CuBeAlO₃ in #156 by ML-DFT (r2SCAN) -> ε∞ 4.51
W in Im-3m, dilute Fe solute by ML-DFT (r2SCAN) -> solution enthalpy referenced to the pure solute element 0.96 eV
HfTaGaC(0001) in #164 by ML-DFT (r2SCAN) -> r²SCAN adsorption energy of O -3.43 eV
a-La26.4Ti11.3O62.3 by ML-DFT (r2SCAN) (remark: a learned potential made the glass) -> low-frequency dielectric constant 24.5
LaMn₆Co₃Si₃PRh₉ in #187 by ML-DFT (r2SCAN) -> formation energy per atom -0.60 eV/atom
ScGe on 4H-SiC(0001) by ML-r2SCAN with HSE06 band edges (remark: this method failed a lab check) -> barrier height ΦBn 1.18 eV
BaSrZn₂F₈ in #82 by ML-DFT (r2SCAN) -> ε∞ 2.25
LaTiPd₆(100) in #123 by ML-DFT (r2SCAN) -> γ_surf 1.55 J/m2
I41/a CaMoO4(001) on Fm-3m CoSi2(111) by ML-r2SCAN+rVV10 (remark: this method failed a lab check) -> ideal work of separation 1.09 J/m2
PdSnTe₃ in #216 by ML-DFT (r2SCAN) -> Drude plasma energy ħΩ_p 2.75 eV
Ru2Si on 6H-SiC(0001) by ML-r2SCAN with HSE06 band edges (remark: this method failed a lab check) -> barrier height ΦBn 1.10 eV
Er6CoCl10 in P-4 by ML-r2SCAN+rVV10 -> mh* 3.5 m₀